{"compound": "Th₃Sc₄B₄C₇", "space_group": "No. 230", "method": "ML-DFT-HSE06", "estimated band gap [eV]": 0.00}
{"compound": "In0.125Al0.875As/AlAs0.875P0.125 on GaAs(110)", "method": "ML-HSE06 + spin-orbit coupling", "remark": "this method failed a lab check", "electron barrier from the first layer into the second [eV]": -0.05}
{"compound": "ScAs on ZnTe(110)", "method": "ML-DFT-r2SCAN", "interface energy [J/m²]": 0.46}
{"compound": "KTaO₃–SrSnO₃ heterointerface, strained to Ba₀.₅Sr₀.₅Zr₀.₇₅Sn₀.₂₅O₃ (001)", "method": "an ML model of a dielectric-dependent hybrid + spin-orbit coupling", "remark": "this method failed a lab check", "hole barrier from the first layer into the second [eV]": 0.58}